Output of a DFT surrogate for known or invented materials (not calculations).

At the ML-HSE level, xenotime-type GdAsO$_{4}$(100) surface (from the bulk band edges) shows an ionization energy of 9.07 eV. At the ML-HSE level, Y$_{4}$Ge$_{3}$O$_{12}$(10$\bar{2}$) surface in P$\bar{1}$, No. 2 (from the bulk band edges) shows an ionization energy of 7.59 eV. According to ML-HSE, K$_{2}$Na$_{2}$OBr$_{2}$(213) surface in I4/mmm, No. 139 (from the bulk band edges) has an ionization energy of 3.81 eV. At the ML-HSE level, ZnMo$_{2}$TeO$_{8}$(010) surface in Cmmm, No. 65 (from the bulk band edges) shows an ionization energy of 6.52 eV. According to ML-HSE, Hg$_{2}$Te$_{2}$O$_{5}$Cl$_{2}$(001) surface in P$\bar{4}$, No. 81 (from the bulk band edges) has an ionization energy of 7.99 eV. According to ML-r²SCAN+U+rVV10, GeBr$_{2}$(10$\bar{1}$0) surface in P$\bar{3}$m1, No. 164 (from the bulk band edges) has an ionization energy of 6.28 eV. At the ML-r²SCAN level, Na$_{3}$NdV$_{2}$O$_{8}$(101) surface in P2$_{1}$/m, No. 11 (from the bulk band edges) (remark: 4f levels left out) shows an ionization energy of 6.25 eV. According to ML-HSE, Sr$_{3}$CaRu$_{2}$O$_{9}$(0001) surface in P6$_{3}$/mmc, No. 194 (from the bulk band edges) has an ionization energy of 3.90 eV. According to ML-HSE, Ba$_{2}$CaF$_{6}$(110) surface in Immm, No. 71 (from the bulk band edges) has an ionization energy of 8.54 eV. According to ML-r²SCAN+U, Sr$_{2}$Ge$_{3}$O$_{8}$(001) surface in C2/m, No. 12 (from the bulk band edges) has an ionization energy of 4.29 eV. According to ML-HSE, TlPa$_{2}$O$_{6}$(10$\bar{1}$2) surface in P$\bar{3}$m1, No. 164 (from the bulk band edges) has an ionization energy of 6.61 eV. At the ML-HSE level, Ag$_{3}$SbTe$_{4}$(010) surface in Pmn2$_{1}$, No. 31 (from the bulk band edges) shows an ionization energy of 5.24 eV. At the ML-r²SCAN level, GeO$_{2}$(001) surface in C2/c, No. 15 (from the bulk band edges) shows an ionization energy of 9.68 eV. At the ML-r²SCAN level, SnTa(PO$_{4}$)$_{3}$(11$\bar{2}$0) surface in R3c, No. 161 (from the bulk band edges) shows an ionization energy of 10.41 eV. According to ML-r²SCAN, NiScF$_{5}$(011) surface in P$\bar{1}$, No. 2 (from the bulk band edges) has an ionization energy of 8.68 eV. According to ML-r²SCAN, RuAsTe(101) surface in P2$_{1}$, No. 4 (from the bulk band edges) has an ionization energy of 5.10 eV.